According to ML-r²SCAN, BaSrMn2Sn4 in Pmn21 has a longitudinal elastic wave velocity (vl) of 3.42 km/s.

At the ML-r²SCAN+rVV10 level, Ta2Ga3As in Amm2 shows a longitudinal elastic wave velocity (vl) of 5.03 km/s.

At the ML-r²SCAN+rVV10 level, KMgCeSe3 in No. 63 shows a formation energy per atom including spin-orbit coupling of -1.80 eV/atom.

According to ML-r²SCAN, Ca2NCl in R-3m has an electron effective mass in the ab plane of 0.57 m_0.